Predictions of a model fitted to DFT for possibly hypothetical materials (not first-principles results)

| Compound | Symmetry | Case | Theory | Remark | Result |
|---|---|---|---|---|---|
| MgZnSe2 | Pmn2_1, orthorhombic | carbon on the selenium site | an ML model of the study of a defect (r2SCAN+rVV10, against HSE06's band edges, with one trapped carrier's self-interaction removed) | further charges may be stable | formation energy of the defect with the Fermi level at mid-gap, under growth conditions that favour it 3.68 eV |
| Cu2Ga2Te3Se | C2 | at 300 K | ML-r2SCAN+rVV10 | - | κ_L (isotopically pure) 9.8 W/mK |
| FrSbAs | C2/m | temperature: 300 | ML-r2SCAN+rVV10 | - | lattice contribution to the thermal conductivity at room temperature (directional average, single isotope per element, r2SCAN + BTE) 0.75 W/mK |
| amorphous Ti55Nb24Na21 oxide | - | - | ML-r2SCAN+rVV10 | a learned potential made the glass | E_form -3.06 eV per atom |
| CaLaCu2O4 | I4/mmm, tetragonal | - | ML-r2SCAN | - | G 62 GPa |
| RuTe7Se32 | P1, triclinic | neutral selenium-site vacancy, selenium chemical potential at its upper limit | ML-r2SCAN+rVV10 | - | energy of formation 0.41 eV |
| Ba2AgTe4(201) surface | P-4m2, tetragonal | - | an ML model of the study of adsorption in HSE06 (starting from r2SCAN+rVV10's structures) | - | HSE06 adsorption energy of S -0.09 eV |
| orthorhombic perovskite barium titanium oxide | - | germanium interstitial defect | an ML model of the study of a defect (r2SCAN, against HSE06's band edges) | further charges may be stable | formation energy of the defect with the Fermi level at mid-gap, under growth conditions that favour it 2.95 eV |
| amorphous Si77Mg12Zr11 oxide | - | - | ML-r2SCAN+rVV10 | a learned potential made the glass | E_form -3.03 eV per atom |
| amorphous Zn71Y29 oxide | - | - | ML-r2SCAN+rVV10 | a learned potential made the glass | ρ 5.43 g/cm3 |
| Se-doped Ag at 700 K | - | - | ML-r2SCAN | - | free energy of solute segregation to grain boundaries -0.31 eV |
| Lu4Zr5C8 | P-1, triclinic | - | ML-r2SCAN | - | G 120 GPa |
| ZnGa2S4 | I-4 | Mg on Zn's site | ML-DD-RSH-CAM | further charges may be stable | acceptor level (0/−1) above E_v 3.94 eV |
| Nb2Ga3N2 | C2/m, monoclinic | neutral nitrogen-site vacancy, nitrogen chemical potential at its upper limit | ML-r2SCAN | - | energy of formation 1.80 eV |
| RhYCr4Se8 | F-43m, cubic | - | ML-r2SCAN | without LO-TO splitting | highest-frequency Γ mode without LO–TO splitting 279 cm^-1 |
| Y15Sc3TaGe12N4 | R3, rhombohedral | neutral tantalum-site vacancy, tantalum chemical potential at its upper limit | ML-r2SCAN | - | energy of formation 1.94 eV |
| ZrAl4Ga6Fe | Pn-3, cubic | - | ML-r2SCAN | - | plasma frequency 3.09 eV |
| GdCrO4 (gadolinium chromate(V)) | I4_122, tetragonal | - | ML-r2SCAN+U | - | valence-band hole effective mass 5.2 m0 |
| amorphous Zr65Al35 oxynitride with 6% N | - | - | ML-r2SCAN | a learned potential made the glass | static dielectric constant ε_0 19.2 |
| LiFeAlTe4 | Pc | (010) surface | ML-r2SCAN | - | vacuum work function 5.11 eV |
| I4/mcm Mo5Si3(110) on Cmc21 ZrGeTe4(010) | - | - | ML-r2SCAN+rVV10 | this method failed a lab check | work of separation 1.60 J m⁻² |
| 41.8Ta2O5–42.6WO3–15.6TiO2 glass (mol%) | - | - | ML-r2SCAN+rVV10 | a learned potential made the glass | elastic modulus 68 GPa |
| BeSi3B21P3(102) surface | Pm, monoclinic | from the bulk band edges | ML-HSE06 | - | valence band maximum below the vacuum level 5.83 eV |
| FrP3O8 | P-3 | - | ML-r2SCAN | - | CBM effective mass 0.53 m0 |